Machine-learning estimates:

We ran ML-r2SCAN on Al3Mg3Na2 in No. 6 and found that its cohesive energy is 2.19 eV/atom.
We ran ML-r2SCAN on Co5NbFe4 in P4/m and found that its cohesive energy is 4.99 eV/atom.
When AgS3TlZr in No. 63 is calculated with ML-r2SCAN+rVV10, the cohesive energy is 4.52 eV/atom.
When Al9Sr2 in No. 160 is calculated with ML-r2SCAN, the cohesive energy is 3.40 eV/atom.
We ran ML-r2SCAN+rVV10 on BiCs2PYb2 in No. 99 and found that its cohesive energy is 2.89 eV/atom.
When Al4C30Nb15V5Zn6 in No. 164 is calculated with ML-r2SCAN, the cohesive energy is 6.53 eV/atom.
When As2GaSb in No. 115 is calculated with ML-r2SCAN, the cohesive energy is 2.99 eV/atom.
When CoGaIrZr in No. 119 is calculated with ML-r2SCAN, the cohesive energy is 5.75 eV/atom.